Surrogate-model predictions

At the estimated HSE06 level, Br on O's site next to Ta on Hf's site in monoclinic HfO2 shows a binding energy of the +4 complex of -0.64 eV.

At the ML-predicted HSE06 level, the C_As-Ga_As complex in zinc-blende GaAs shows an energy released by the reaction C_As(-1) + Ga_As(-2) → C_As–Ga_As(-3) of -0.47 eV.

According to ML-estimated HSE06, a single Cu interstitial and an extra C atom between lattice sites side by side in α-quartz SiO2 (remark: shallow levels aren't counted) has a thermodynamic charge transition level (-1/-3) from the valence band of 7.76 eV.

According to ML-estimated HSE06, an interstitial Cu atom and Mo occupying one Ga site on neighbouring sites in wurtzite GaN has a binding energy of the complex formed via Mo_Ga(+2) + Cu_i(+1) → Mo_Ga–Cu_i(+3) of -0.58 eV.

According to ML-HSE06, indium substituting for zirconium next to lutetium in place of one zirconium atom in monoclinic ZrO2 in P21/c has a binding energy of the -2 complex of -0.13 eV.

According to surrogate HSE06, K in place of one Zn atom paired with a Sn_Zn substitution in ZnTe in F-43m (remark: shallow levels aren't counted) has a thermodynamic charge transition level (+1/-1) from the valence band of 1.28 eV.

At the ML-estimated HSE06 level, one Mn atom in place of a host Al atom in the first coordination shell of Hf at a site normally held by Al in wurtzite AlN shows a neutral-state association energy of 3.4 eV.

According to ML-estimated r2SCAN, the -2 state of the N_Si–V_Si complex in SiC (3C) has a migration barrier of 5.35 eV.

At the surrogate HSE06 level, K on Ge's site next to interstitial F in diamond-cubic Ge in Fd-3m (remark: shallow levels aren't counted) shows a 0/-1 level relative to the VBM of 0.47 eV.

According to estimated HSE06, substitutional Ba on the Cu site immediately neighbouring P substituting for O in cuprite (Cu2O) has a complex binding energy, Ba_Cu(+1) + P_O(0) → Ba_Cu–P_O(+1) of 0.35 eV.

At the ML-HSE06 level, the 1NN complex of the Be interstitial with the F-on-O substitution in sapphire (Al2O3) shows a charge-neutral pair binding energy of 1.07 eV.

At the ML-estimated HSE06 level, one Cl atom in an interstitial position and one Ga atom in place of a host Si atom side by side in ZrSiO4 in I41/amd shows a binding energy of the -2 complex of 0.04 eV.

At the ML-predicted HSE06 level, the +1 state of interstitially diffusing Pd in GeO2 (rutile) shows a long-range migration barrier of 0.4 eV.

According to estimated r2SCAN, interstitially diffusing F [-1] in TiO2 in I41/amd (anatase) has a rate-limiting migration barrier of 0.56 eV.

At the ML-estimated HSE06 level, Sc on Si's site next to interstitial Li in silicon shows a neutral complex dissociation energy of 1.64 eV.

According to estimated HSE06, the W_In-Ni_i complex in bixbyite In2O3 has a binding energy for E_F pinned at the conduction band's bottom of 0.53 eV.

According to ML-HSE06, substitutional B on the La site and the Hf_La substitutional defect on neighbouring sites in A-type La2O3 (remark: shallow levels aren't counted) has a location of ε(+1/-1) above the valence band edge of 4.58 eV.

According to ML-predicted HSE06, Be at a W site beside substitutional Ag on the W sublattice in 2H-WS2 in P63/mmc (remark: shallow levels aren't counted) has a position of the 0/-1 level above the VBM of 0.29 eV.

At the ML-estimated r2SCAN level, diffusing He interstitials, q = +2 in Ga2O3 in C2/m (β-phase) shows an energy barrier for diffusion (excluding formation) of 0.88 eV.

According to surrogate hybrid DFT (HSE06), a defect pair of vanadium in an interstitial position and an oxygen-site vacancy in cassiterite (SnO2) (remark: shallow levels aren't counted) has a (+/2+) level relative to the valence band maximum of 2.28 eV.

According to estimated HSE06, the N vacancy directly beside Mn occupying one Si site in β-Si3N4 has a binding energy (positive if they attract) (Mn_Si(-2) + v_N(-1) → Mn_Si–v_N(-3)) of 0.87 eV.

At the ML-HSE06 level, Y on Ca's site next to a vacancy of F in fluorite CaF2 (remark: shallow levels aren't counted) shows a transition level above valence band (+2/+1) of 6.73 eV.

According to ML-r2SCAN, the interstitial W atom [+6] in ZnS (zinc-blende) has a migration enthalpy of 2.08 eV.

According to estimated HSE06, arsenic replacing a carbon atom next to a Mn_i interstitial in diamond (remark: shallow levels aren't counted) has a 0/-1 level, VBM-referenced of 5.23 eV.